According to ML-DFT-r2SCAN, cubic Pt6SnTe (I-43m, no. 217) has a plasma frequency of 2.79 eV. According to ML-r2SCAN, from the Fermi surface, monoclinic Sr2Ga (C2/m, no. 12) has a mean plasma frequency of 2.22 eV. According to ML-DFT-r2SCAN, hexagonal TiNiPd2 (P63/mmc, no. 194) has a plasma frequency of 2.41 eV. According to ML-DFT-r2SCAN, Zr3Rh2P2 (Pbcm) has a plasma frequency of 1.90 eV. According to ML-DFT-r2SCAN, orthorhombic TmNiGe3 (Cmmm, no. 65) has a plasma frequency of 4.14 eV. At the ML-DFT-r2SCAN level, hexagonal TiBi2 (P6222, no. 180) shows a plasma energy in r2SCAN of 2.19 eV. At the ML-r2SCAN, from the Fermi surface level, orthorhombic SeRuAl (Amm2, no. 38) shows a mean plasma frequency of 3.40 eV. At the ML-DFT-r2SCAN level, trigonal CaIrAs (P-31m, no. 162) shows a plasma frequency of 3.85 eV. According to ML-DFT-r2SCAN, cubic RuIrZnSn (F-43m, no. 216) has a plasma frequency of 6.12 eV. According to ML-DFT-r2SCAN, triclinic AlGaB2Pd4 (P1, no. 1) has a plasma frequency of 3.80 eV. According to ML-DFT-r2SCAN, rhombohedral BaY2Mg9 (R-3m, no. 166) has a plasma frequency of 3.29 eV. According to ML-DFT-r2SCAN, tetragonal La3Ni2Si2N3 (I4/mmm, no. 139) has a plasma frequency of 3.53 eV.